Estimated by a model fitted to DFT

Task: estimate the estimated HSE06 result for the C_In substitutional defect with the P_In substitutional defect as its nearest neighbour in zinc-blende InP.
Answer: binding energy associated with C_In(+1) + P_In(+1) → C_In–P_In(+2) 0.45 eV

Task: estimate the ML-estimated HSE06 result for an extra O atom between lattice sites directly beside Al on the C sublattice in 4H-SiC.
Answer: binding energy (positive if they attract) (Al_C(+1) + O_i(+1) → Al_C–O_i(+2)) 2.16 eV

Q: What does estimated HSE06 give for Co at an interstitial site paired with the Fe_Hf substitutional defect at nearest-neighbour distance in monoclinic HfO2?
A: The association energy for Fe_Hf(0) + Co_i(+3) → Fe_Hf–Co_i(+3) is 0.53 eV.

Task: estimate the ML-estimated r2SCAN result for S migration by the vacancy mechanism in SnO in P4/nmm (tetragonal, on O's site, paired with a vacancy of O, charge +2).
Answer: migration energy 1.48 eV

Q: What does ML-estimated HSE06 give for a nearest-neighbor pair of Hf in place of one Al atom and Fe replacing an Al atom in alpha-Al2O3 (remark: shallow levels aren't counted)?
A: The +2/+1 level, VBM-referenced is 0.69 eV.

Q: What does ML-HSE06 give for a nearest-neighbor pair of a Li atom occupying a Ga site and a K_Ga substitution in wurtzite GaN in P63mc (remark: shallow levels aren't counted)?
A: The ε(0/-1) − E_V is 1.33 eV.

Q: What does surrogate HSE06 give for the I_O-Zr_Y complex in bixbyite Y2O3 (remark: shallow levels aren't counted)?
A: The CBM-referenced depth of ε(-1/-2) is 0.31 eV.

Task: estimate the ML-estimated HSE06 result for a single Ge atom replacing In as a nearest neighbour of an interstitial K atom in bixbyite In2O3.
Answer: association energy for Ge_In(+1) + K_i(+1) → Ge_In–K_i(+2) -0.14 eV

Q: What does ML-HSE06 give for the Cl_S-Fe_Zn complex in zinc-blende ZnS?
A: The binding energy (positive if they attract) (Cl_S(+1) + Fe_Zn(0) → Cl_S–Fe_Zn(+1)) is 0.26 eV.

Q: What does ML-estimated HSE06 give for an extra Fe atom between lattice sites in the first coordination shell of one Na atom in place of a host Zn atom in zinc-blende ZnTe?
A: The fixed-charge binding energy (q = -1) is 0.16 eV.

Task: estimate the ML-predicted HSE06 result for a complex of interstitial Cu and a single C atom replacing O at nearest-neighbour separation in monoclinic ZrO2.
Answer: stabilization energy of the pair in C_O(-2) + Cu_i(-1) → C_O–Cu_i(-3) 0.53 eV

Task: estimate the ML-estimated HSE06 result for Se on the O site beside substitutional C on the La sublattice in hexagonal La2O3 (remark: shallow levels aren't counted).
Answer: ε(+7/+5) − E_V 0.53 eV

Task: estimate the estimated HSE06 result for Cl at an interstitial site adjacent to C occupying one O site in bixbyite Sc2O3 (remark: shallow levels aren't counted).
Answer: transition level above valence band (+1/0) 3.32 eV

Q: What does surrogate HSE06 give for the 1NN complex of a single Au atom replacing Si with substitutional Au on the Si site in c-Si?
A: The complex binding energy, Au_Si(-1) + Au_Si(-1) → Au_Si–Au_Si(-2) is 1.27 eV.

Q: What does surrogate HSE06 give for Cl on O's site next to Nb on Ga's site in β-Ga2O3 (remark: shallow levels aren't counted)?
A: The +3/+2 level relative to the VBM is 2.39 eV.

Q: What does ML-HSE06 give for C substituting for Ge immediately neighbouring an interstitial Ge atom in alpha-quartz GeO2 in P3121?
A: The complex binding energy, C_Ge(0) + Ge_i(+2) → C_Ge–Ge_i(+2) is 2.07 eV.

Task: estimate the estimated HSE06 result for a nearest-neighbor pair of an In_Zn substitution and C replacing a Zn atom in wurtzite ZnO in P63mc.
Answer: association energy for C_Zn(0) + In_Zn(+1) → C_Zn–In_Zn(+1) 0.49 eV

Q: What does surrogate HSE06 give for the V_N defect paired with the C-on-Al substitution at nearest-neighbour distance in wurtzite AlN?
A: The neutral-state association energy is 3.46 eV.

Q: What does ML-predicted HSE06 give for a complex of a Ga_Si substitution and a Sr atom occupying a Si site in zircon, ZrSiO4?
A: The binding energy associated with Ga_Si(0) + Sr_Si(+1) → Ga_Si–Sr_Si(+1) is 0.69 eV.

Task: estimate the surrogate r2SCAN result for mobile interstitial Fe with charge +1 in WSe2 in P63/mmc (bulk 2H).
Answer: migration barrier 0.83 eV

Q: What does ML-estimated HSE06 give for Br migration by the interstitial mechanism in BeO in P63mc (wurtzite, charge +1)?
A: The energy barrier for diffusion (excluding formation) is 1.97 eV.

Q: What does ML-r2SCAN give for the +1 state of interstitial Pd atoms in GaAs (zinc-blende)?
A: The migration barrier is 0.22 eV.

Task: estimate the ML-predicted HSE06 result for a single Na atom replacing Hf with interstitial Be as its nearest neighbour in Hf0.5Zr0.5O2 in hafnia's polar orthorhombic form, with Hf and Zr in alternate (001) planes.
Answer: binding energy for Na_Hf(-3) + Be_i(0) → Na_Hf–Be_i(-3) 0.53 eV

Task: estimate the estimated HSE06 result for As at a site normally held by La adjacent to the Fe-on-Al substitution in rhombohedral LaAlO3.
Answer: charge-conserving binding energy for As_La(-2) + Fe_Al(-1) → As_La–Fe_Al(-3) 0.25 eV